To the reader: each result here is what a machine-learned model estimates the named functional would give, not a calculation or measurement. Some random noise has been added.

Based on ML-estimated HSE06 hybrid DFT, the interstitial binding energy (relative to the existing neutral cluster and a distant neutral interstitial, positive if bound) for the P3V complex in Ge (germanium) with the nitrogen interstitial attached is estimated at about 2.3 eV.
The table lists the ML-estimated HSE06 hybrid DFT binding energy (positive if they attract) (between neutral defects) for Pt on Si's site next to interstitial N in diamond cubic Si (Fd-3m) as about 1.23 eV.
The ML-estimated HSE06 hybrid DFT binding energy Eb for neutral defects (> 0 is attractive) for a nearest-neighbor Ta_{Si}–C_{i} pair in silicon (Si) is 2.92 eV.
Q: What is the ML-estimated HSE06 hybrid DFT attachment energy (one extra neutral interstitial joining a neutral cluster, positive if bound) for the aluminum interstitial trapped by the dopant-decorated vacancy S4V in diamond-cubic germanium? A: about 2.8 eV.
Q: What is the ML-estimated HSE06 hybrid DFT interstitial detachment energy (cost of moving the added interstitial far from the cluster, all species neutral) for the defect in diamond cubic Si made by adding the Ta_i defect to a vacancy whose nearest neighbours include one Se? A: 3.22 eV.
Method: ML-estimated HSE06 hybrid DFT; property: incremental binding energy (separate cluster and interstitial minus the combined complex, all neutral); structure: diamond cubic Si (Fd-3m) containing an interstitial ruthenium atom attached to the vacancy-dopant cluster Se3V; value: 1.30 eV.
Using ML-estimated HSE06 hybrid DFT, we find that the binding energy (positive if bound) for neutral pair from neutral constituents for the (Sc$_{\mathrm{Si}}$–O$_{\mathrm{Si}}$) defect complex in Si-I is about 3.2 eV.
Q: What is the ML-estimated HSE06 hybrid DFT binding energy (positive if they attract) (between neutral defects) for Hf on Ge's site next to Ni on Ge's site in zinc-blende SiGe (F-43m, an ordered alloy)? A: 0.4 eV.
The ML-estimated HSE06 hybrid DFT value of the Eb for neutral pair from neutral constituents (positive = bound) for the gallium-tungsten pair (GaSi–WGe) in zinc-blende SiGe (#216, ordered alloy phase) is about -0.2 eV.
This section concerns B on Ge's site next to Sb on Ge's site in diamond-cubic Ge (Fd-3m), whose binding energy of the complex for neutral defects (energy cost of separating the pair) in ML-estimated HSE06 hybrid DFT is 1.15 eV.
Here the pair binding energy (positive = bound) for neutral pair from neutral constituents for a complex of Cl at an interstitial site and Ag at an interstitial site in Si-I is given by ML-estimated HSE06 hybrid DFT as 1.1 eV.
Turning to In on Ge's site next to interstitial Ta in diamond-cubic Ge (Fd-3m), the ML-estimated HSE06 hybrid DFT pairing energy (neutral pair from neutral constituents, energy released on pairing) amounts to 1.3 eV.
Property: interstitial detachment energy (cost of moving the added interstitial far from the cluster, all species neutral); system: the defect in diamond-cubic Ge (Fd-3m) made by adding an extra fluorine atom between lattice sites to a dopant-vacancy complex of composition As3V; ML-estimated HSE06 hybrid DFT value: 1.47 eV.
Applied to diamond cubic elemental silicon containing the Cl_i defect attached to the BV cluster (remark: all defects neutral), ML-estimated HSE06 hybrid DFT gives the binding energy of the added interstitial as 4.33 eV.
Evaluating the pair binding energy (neutral pair from neutral constituents, > 0 is attractive) for a Cu–Al defect pair (Cu_Si–Alᵢ) in zinc blende Si₀.₅Ge₀.₅ (ordered mixed crystal) with ML-estimated HSE06 hybrid DFT gives about 2.65 eV.
Estimated binding energy Eb for neutral pair from neutral constituents (positive if bound) for Sc on Si's site next to vanadium on Si's site in zinc-blende SiGe (F-43m, an ordered alloy) (ML-estimated HSE06 hybrid DFT): 1.10 eV.
